Surrogate-model predictions

* Co₂FeAl (110) on IrO₂ (100): estimated r2SCAN+rVV10 interfacial work of separation 3.24 J/m^2
* P6/mmm CoSn(10-10) on Pmmn TaNi3(001): estimated r2SCAN+rVV10 interfacial work of separation 4.08 J/m^2
* NiSi (001) on LaH₂ (111): estimated r2SCAN+rVV10 interfacial work of separation 2.14 J/m^2
* ZrNi₃ (101̄1) on CaMoO₄ (112): estimated r2SCAN+rVV10 (remark: this method failed a lab check: work of separation) interfacial work of separation 1.72 J/m^2
* Al (100) on TiNiSn (110): estimated r2SCAN+rVV10 (remark: this method failed a lab check: work of separation) interfacial work of separation 2.79 J/m^2
* AuSn (101̄0) on KSmS₂ (0001): estimated r2SCAN+rVV10 (remark: this method failed a lab check: work of separation) interfacial work of separation 0.3 J/m^2
* Tc (0001) on Ru₇B₃ (0001): estimated r2SCAN+rVV10 interfacial work of separation 5.38 J/m^2
* TmIn₃ (111) on NiMnSb (111): estimated r2SCAN+rVV10 interfacial work of separation 2.22 J/m^2
* I4/m Ti4O5(100) on F-43m SiC(100): estimated r2SCAN+rVV10 (remark: this method failed a lab check: work of separation) interfacial work of separation 4.25 J/m^2
* P63/mmc Ru(10-11) on Pm-3m Ti3AlN(110): estimated r2SCAN+rVV10 interfacial work of separation 5.46 J/m^2
* MnPt (110) on Ta₃AlC₂ (0001): estimated r2SCAN+rVV10 interfacial work of separation 4.58 J/m^2
* NbFeSb (110) on Cu₃NbSe₄ (110): estimated r2SCAN+rVV10 interfacial work of separation 1.6 J/m^2
* tetragonal MoO₂ (101) on Mo₅Si₃ (101): estimated r2SCAN+rVV10 interfacial work of separation 3.34 J/m^2
* TaRu (101) on WC (112̄0): estimated r2SCAN+rVV10 interfacial work of separation 4.87 J/m^2
* CsAuCl₃ (112) on Cs₂SnCl₆ (110): estimated r2SCAN+rVV10 interfacial work of separation 0.19 J/m^2
* Cu(111) on BaF2(111) (fluorite structure): estimated r2SCAN+rVV10 (remark: this method failed a lab check: a work of adhesion's change between two substrates) interfacial work of separation 0.46 J/m^2
* P63mc InN(10-10) on C2/c BiO2(100): estimated r2SCAN+rVV10 interfacial work of separation 1.11 J/m^2
* YPO₄ (110) on TiO₂ (110) [P4₂/mnm]: estimated r2SCAN+rVV10 interfacial work of separation 0.32 J/m^2
* Fd-3m MgCu2(100) on I-4 ZnAl2Se4(001): estimated r2SCAN+rVV10 (remark: this method failed a lab check: work of separation) interfacial work of separation 1.35 J/m^2
* MgAg (110) on HgF₂ (110): estimated r2SCAN+rVV10 (remark: this method failed a lab check: work of separation) interfacial work of separation 3.84 J/m^2
* Ge (110) on Tb₂O₂Te (103): estimated r2SCAN+rVV10 interfacial work of separation 0.95 J/m^2
* WC (101̄0) on AlP (110): estimated r2SCAN+rVV10 (remark: this method failed a lab check: work of separation) interfacial work of separation 2.05 J/m^2
* NdMg₂ (100) on AuZn (100): estimated r2SCAN+rVV10 interfacial work of separation 2.67 J/m^2
* YAg (110) on CdBr₂ (0001) [4H polytype]: estimated r2SCAN+rVV10 (remark: this method failed a lab check: work of separation) interfacial work of separation 0.99 J/m^2
* Bi₂Ru₂O₇ (111) on DyH₂ (111): estimated r2SCAN+rVV10 interfacial work of separation 3.57 J/m^2
* V₃B₄ (001) on In (001): estimated r2SCAN+rVV10 interfacial work of separation 3.1 J/m^2
* Rh (111)/HfSi₂ (101) stack: estimated r2SCAN+rVV10 (remark: this method has passed no lab check, and failed one on pairs that react) interfacial work of separation 4.59 J/m^2
* R32 Ni3S2(10-11) on Pmc21 InGaN2(100) [wurtzite (11-20)]: estimated r2SCAN+rVV10 (remark: this method failed a lab check: work of separation) interfacial work of separation 1.84 J/m^2
* Mo₂GaC (101̄2) on Bi (011̄2): estimated r2SCAN+rVV10 interfacial work of separation 1.69 J/m^2
* Zr (0001)/WO₃ (010) stack: estimated r2SCAN+rVV10 (remark: this method failed a lab check: a work of adhesion's change between two substrates) interfacial work of separation 3.54 J/m^2
* GaAs (100) on Au₂O₃ (110): estimated r2SCAN+rVV10 interfacial work of separation 3.89 J/m^2
* Nb (110) on Sr₂PdO₃ (001): estimated r2SCAN+rVV10 (remark: this method failed a lab check: work of separation) interfacial work of separation 1.75 J/m^2